Machine-learning estimates, not calculations

Within ML-predicted HSE06, substitutional Mg on the Zr site adjacent to the As-on-Zr substitution in Hf0.5Zr0.5O2 in hafnia's polar orthorhombic form, with Hf and Zr in alternate (001) planes is found to have a charge-neutral pair binding energy of 3.22 eV.

Ti on the Si site paired with a Si vacancy in the +1 charge state in Si [Fd-3m] (diamond-cubic) was studied in ML-predicted r2SCAN, where its long-range migration barrier equals 1.92 eV.

Within ML-predicted HSE06, niobium at a hafnium site paired with zirconium on the hafnium site in monoclinic HfO2 is found to have an association energy for Nb_Hf(0) + Zr_Hf(0) → Nb_Hf–Zr_Hf(0) of 0 eV.

Substitutional Be on the Mg site with one Sb atom in place of a host Mg atom as its nearest neighbour in rock-salt MgO was studied in ML-predicted HSE06, where its complex binding energy, Be_Mg(0) + Sb_Mg(+3) → Be_Mg–Sb_Mg(+3) equals 0.55 eV.

Within ML-HSE06, a vacancy left by a missing B atom in the first coordination shell of Na at a site normally held by B in cubic BAs [F-43m] is found to have a binding energy of the complex formed via Na_B(-1) + v_B(-1) → Na_B–v_B(-2) of 1.35 eV.

A complex of C at an O site and La substituting for Zn in wurtzite ZnO [P63mc] was studied in ML-predicted HSE06 (remark: shallow levels aren't counted), where its (+2/+1) level measured from the valence band maximum equals 0.67 eV.

Within ML-predicted HSE06, Li on Ca's site next to interstitial H in fluorite CaF2 is found to have an association energy for Li_Ca(-1) + H_i(+1) → Li_Ca–H_i(0) of 1.28 eV.

Within ML-predicted HSE06, substitutional P on the N site next to one Ga atom in place of a host N atom in wurtzite GaN [P63mc] is found to have a neutral-state association energy of 0.59 eV.

Within surrogate HSE06, Sn on In's site next to interstitial Co in bixbyite In2O3 (remark: shallow levels aren't counted) is found to have a +3/+2 transition level relative to the CBM (downward) of 1.06 eV.

Within ML-HSE06, the B_N-F_N pair in h-BN (remark: shallow levels aren't counted) is found to have a +1/0 ionization level above the VBM of 2.44 eV.

Within ML-estimated HSE06, Co at a C site next to the C vacancy in diamond (remark: shallow levels aren't counted) is found to have a ε(0/-1) referenced to the valence band edge of 2.02 eV.

Within ML-predicted HSE06, a complex of substitutional Hf on the W sublattice and a vacant Se site in bulk 2H-WSe2 is found to have a fixed-charge binding energy for Hf_W(-1) + v_Se(0) → Hf_W–v_Se(-1) of 0.45 eV.

Within ML-estimated HSE06, a nearest-neighbor pair of Bi at a Si site and B substituting for Si in 4H-SiC is found to have a binding energy (positive if they attract) (B_Si(-1) + Bi_Si(+1) → B_Si–Bi_Si(0)) of 0.75 eV.

Within surrogate HSE06, substitutional F on the O site and the Be-on-Sn substitution on neighbouring sites in tetragonal rutile SnO2 is found to have a pair binding energy at total charge 0 of 1.21 eV.

Within ML-predicted r2SCAN, migration of interstitial As in Al2O3 [R-3c] (corundum, charge +3) is found to have a rate-limiting migration barrier of 2.94 eV.

A nearest-neighbor pair of an O vacancy and a Se atom occupying an O site in hexagonal La2O3 [P-3m1] was studied in estimated HSE06, where its association energy for Se_O(0) + v_O(+2) → Se_O–v_O(+2) equals 0.76 eV.

Interstitial P atoms, q = -1 in Cu2O (cuprite) was studied in ML-predicted HSE06, where its energy barrier for diffusion (excluding formation) equals 0.84 eV.

Interstitial N atoms [0] in Ga2O3 (β-phase) was studied in surrogate r2SCAN, where its migration barrier equals 1.16 eV.

Within ML-predicted HSE06, the Na-on-In substitution paired with Ge substituting for Zn at nearest-neighbour distance in crystalline InGaZnO4, with Ga and Zn ordered in rows is found to have a binding energy in the neutral charge state of 5.82 eV.

Within ML-HSE06, the Ag_Si-Fe_Hf pair in hafnon (HfSiO4) (remark: shallow levels aren't counted) is found to have an energy of the -1/-2 transition above the valence band top of 1.89 eV.

Within ML-HSE06, the W-on-Ga substitution and a single S atom replacing As side by side in zinc-blende GaAs (remark: shallow levels aren't counted) is found to have a transition level below conduction band (+2/+1) of 0.75 eV.

N on the O sublattice in the first coordination shell of substitutional Mn on the Ge site in rutile GeO2 was studied in ML-predicted HSE06 (remark: shallow levels aren't counted), where its ε(-1/-2) − E_V equals 3.19 eV.

The In_Zr substitutional defect adjacent to substitutional C on the O site in monoclinic ZrO2 [P21/c] was studied in estimated HSE06, where its binding energy (positive if they attract) (Fermi level at the conduction band's bottom) equals -0.18 eV.

The F_i defect immediately neighbouring Re on the Mo sublattice in bulk 2H-MoS2 was studied in ML-estimated HSE06, where its defect-pair binding energy for Re_Mo(0) + F_i(-1) → Re_Mo–F_i(-1) equals -0.02 eV.